Machine-learning estimates, not calculations

Calculations on fcc cobalt (110)/chrome carbide (001) with ML-estimated r²SCAN+rVV10 yield a work of separation of 4.81 J/m².

Calculations on yttrium (0001) bonded to dinickel silicide (100) (Co2Si structure) with ML-estimated r²SCAN+rVV10 (remark: this method has passed no lab check, and failed one on pairs that react) yield a work of separation of 3.62 J/m².

With ML-estimated r²SCAN+rVV10, we obtain for PtSn (101̄0)/cubic zinc sulfide (100) (remark: this method failed a lab check: work of separation) a work of separation of 1.24 J/m².

With ML-estimated r²SCAN+rVV10, we obtain for Y(0001) on Mo-ended Mo3Si(110) (A15 structure) (remark: this method has passed no lab check, and failed one on pairs that react) a work of separation of 3.48 J/m².